| Crystal | Symmetry | Functional | Result |
|---|---|---|---|
| Cu1 La4 Sc4 Sr4 Zn3 | No. 156 | ML-DFT-r2SCAN | Drude plasma frequency 1.54 eV |
| Li14Np7V2Fe7O47 | C2/m | ML-r2SCAN+U | CBM effective mass 10.0 m₀ |